# Output of a DFT surrogate

Rb2Sr3CeMn10O16 (R3, no. 146) by ML-HSE06 => estimated band gap 2.28 eV
CaTiSeO6 (P21, no. 4) by ML-HSE06 => estimated band gap 3.84 eV
HfPtAu (P4/nmm, no. 129) by ML-HSE06 => estimated band gap 0.00 eV
ZnAlON (P-1, no. 2) by ML-evGW0 => estimated band gap 4.38 eV
CaSb2O6 (P42/mnm, no. 136) by ML-HSE06 => estimated band gap 2.94 eV
CsRbAuH3 (P4212) by ML-HSE06 => estimated band gap 3.20 eV
Zn2As2O7 (Imma, no. 74) by ML-HSE06 => estimated band gap 2.74 eV
La4C3 (I-43d, no. 220) by ML-HSE06 => estimated band gap 0.73 eV
Li12Au5MgAl15Se7S25 (P1, no. 1) by ML-HSE06 => estimated band gap 3.41 eV
Rb2LiInAs2 (Cmce) by ML-HSE06+D3 => estimated band gap 1.42 eV
CoAlCl5 (C2/m, no. 12) by ML-HSE06 => estimated band gap 4.28 eV
HgCdAsCl (Pmma) by ML-HSE06 => estimated band gap 2.04 eV